# Neural-network predictions for real and hypothetical materials

ML-DFT (r2SCAN) gives ScPd on InAlP2(001) an interface energy per unit area of -0.22 J/m2. ML-DFT (r2SCAN) gives a Nb3Au2 contact on c-BN (001) an interface energy per unit area of 3.60 J/m2.